Neural-network predictions for materials that may not exist (not first-principles results):

With ML-r2SCAN with hybrid band edges, we obtain for amorphous Zr0.8Mg0.2Te1.54N0.17 on GaN (remark: a learned potential made the glass; this method failed a lab check) a barrier height for electrons going from GaN to Zr₀.₈Mg₀.₂Te₁.₅₄N₀.₁₇ of 0.82 eV.